Estimated by a model fitted to DFT

The first-neighbour pair formed by substitutional Zn on the Zr site and Ag substituting for Zr in monoclinic ZrO2 was studied in surrogate HSE06, where its charge-conserving binding energy for Ag_Zr(0) + Zn_Zr(+1) → Ag_Zr–Zn_Zr(+1) equals 0.9 eV. The first-neighbour pair formed by Cl occupying one S site and B at a site normally held by W in bulk 2H-WS2 was studied in estimated HSE06, where its binding energy of the -2 complex equals 1.89 eV. The Se_O-Li_i pair in hexagonal La2O3 was studied in surrogate HSE06, where its Fermi-level-dependent binding energy at mid-gap equals 0.18 eV. Within ML-predicted HSE06, Al replacing a Ga atom next to a Ta atom occupying a Zn site in InGaZnO4 [P2/m] (an ordered alloy) is found to have a binding energy (positive if they attract) (between neutral defects) of 0.05 eV. F in place of one S atom next to a Na_Mo substitution in 2H-MoS2 was studied in ML-estimated HSE06, where its stabilization energy of the pair in F_S(+1) + Na_Mo(-1) → F_S–Na_Mo(0) equals 2.15 eV. Within surrogate HSE06, Ni on Ga's site next to interstitial N in wurtzite GaN [P63mc] is found to have a binding energy (positive if they attract) (between neutral defects) of 2.35 eV. Within ML-predicted HSE06, the Ge_Ga-V_In complex in CuAu-I ordered InGaAs2 (an ordered alloy) is found to have a Fermi-level-dependent binding energy at the conduction band's bottom of 0.77 eV. The Nb_Al-Te_O pair in α-Al2O3 was studied in ML-estimated HSE06, where its energy lowering upon pairing, Nb_Al(-1) + Te_O(0) → Nb_Al–Te_O(-1) equals 0.98 eV. La on Sn's site next to S on O's site in alpha-SnO [P4/nmm] was studied in ML-predicted HSE06, where its pair binding energy (La_Sn(+1) + S_O(0) → La_Sn–S_O(+1)) equals 0.04 eV. Interstitial Li next to interstitial Li in tetragonal SrTiO3 was studied in ML-estimated HSE06, where its binding energy (positive if they attract) (Fermi level at the conduction band's bottom) equals -0.03 eV. A nearest-neighbor pair of niobium at an indium site and substitutional beryllium on the indium sublattice in bixbyite In2O3 [Ia-3] was studied in estimated HSE06, where its binding energy (positive if they attract) (Be_In(-1) + Nb_In(+2) → Be_In–Nb_In(+1)) equals 1.03 eV. Sn on Ca's site next to interstitial Cr in CaF2 [Fm-3m] was studied in surrogate HSE06, where its binding energy with pair and constituents neutral equals 1.08 eV. The B_Hf-Sr_Hf pair in Hf0.5Zr0.5O2 in hafnia's polar orthorhombic form, with Hf and Zr in alternate (001) planes was studied in estimated HSE06, where its pair binding energy (B_Hf(-1) + Sr_Hf(-2) → B_Hf–Sr_Hf(-3)) equals 0.52 eV. Within ML-predicted HSE06, the first-neighbour pair formed by substitutional P on the Ge site and Lu at a site normally held by Ge in diamond-cubic Ge is found to have an equilibrium binding energy at mid-gap of 0.87 eV. A nearest-neighbor pair of interstitial Co and Au on the Si site in 3C-SiC was studied in ML-HSE06, where its binding energy (positive if they attract) (Au_Si(-1) + Co_i(+1) → Au_Si–Co_i(0)) equals 2.07 eV. The Sr_B substitutional defect and an interstitial Cu atom on neighbouring sites in bulk hexagonal BN was studied in ML-estimated HSE06, where its binding energy of the pair in charge state 0 equals 2.64 eV. A nearest-neighbor pair of a N_Sb substitution and substitutional Be on the Ga sublattice in zinc-blende GaSb was studied in ML-HSE06, where its fixed-charge binding energy for Be_Ga(-1) + N_Sb(0) → Be_Ga–N_Sb(-1) equals 0.01 eV. Within surrogate HSE06, Nb on In's site next to Nb on In's site in zinc-blende InP is found to have a binding energy (positive if they attract) (Nb_In(+2) + Nb_In(+2) → Nb_In–Nb_In(+4)) of -1.13 eV. An interstitial Na atom paired with a single Te atom replacing O at nearest-neighbour distance in alpha-quartz SiO2 [P3221] was studied in ML-HSE06, where its binding energy with pair and constituents neutral equals 1.36 eV. K on Hf's site next to interstitial Cr in ferroelectric orthorhombic HfO2 was studied in estimated HSE06, where its energy lowering upon pairing, K_Hf(-3) + Cr_i(0) → K_Hf–Cr_i(-3) equals 0.57 eV. Within ML-HSE06, the nearest-neighbour configuration of an interstitial O atom and the Mg-on-Al substitution in wurtzite AlN is found to have an equilibrium binding energy at the conduction band's bottom of -0.73 eV. Within ML-HSE06, Mo on the Ga sublattice next to Li occupying one Ga site in β-Ga2O3 is found to have a binding energy with pair and constituents neutral of 4.15 eV. Interstitial F next to interstitial Fe in diamond cubic Si [Fd-3m] was studied in surrogate HSE06, where its binding energy (positive if they attract) (between neutral defects) equals 1.26 eV. Within ML-HSE06, F at a site normally held by S with interstitial C as its nearest neighbour in zinc-blende ZnS is found to have a binding energy (positive if they attract) (Fermi level at mid-gap) of 1.34 eV. Within ML-predicted HSE06, the C_i-K_i pair in diamond is found to have a E_B (neutral) of 4.23 eV. Within estimated HSE06, substitutional Zr on the Si sublattice paired with an O vacancy in HfSiO4 [I41/amd] is found to have a fixed-charge binding energy for Zr_Si(-1) + v_O(-3) → Zr_Si–v_O(-4) of 1.08 eV. Within surrogate HSE06, an extra, interstitial sodium atom beside interstitial chlorine in zinc-blende ZnSe [F-43m] is found to have a stabilization energy of the pair in Cl_i(0) + Na_i(+1) → Cl_i–Na_i(+1) of 0.26 eV. Within ML-estimated HSE06, sulfur substituting for arsenic next to a chromium interstitial in zinc-blende GaAs [F-43m] is found to have a E_B (neutral) of 0.35 eV. An Y_La substitution beside a Li_Al substitution in rhombohedral LaAlO3 was studied in surrogate HSE06, where its binding energy with pair and constituents neutral equals 0.21 eV. Within ML-estimated HSE06, a nearest-neighbor pair of interstitial C and a Mg_Ge substitution in alpha-quartz GeO2 [P3121] is found to have a reaction energy gain for Mg_Ge(-2) + C_i(0) → Mg_Ge–C_i(-2) of 1.02 eV. A vacancy left by a missing O atom paired with P on the Y sublattice at nearest-neighbour distance in cubic Y2O3 [Ia-3] was studied in ML-predicted HSE06, where its energy lowering upon pairing, P_Y(-2) + v_O(-1) → P_Y–v_O(-3) equals 1.98 eV. Within ML-HSE06, Sn occupying one Si site paired with one Si atom in place of a host N atom at nearest-neighbour distance in beta-Si3N4 is found to have a pair binding energy (Si_N(-1) + Sn_Si(-2) → Si_N–Sn_Si(-3)) of 0.51 eV.